{"formula": "Ta2Ti3V4Fe3", "sg": "Immm", "case": "(301) surface", "xc": "ML-DFT-r2SCAN", "surface energy σ [J/m2]": 2.69}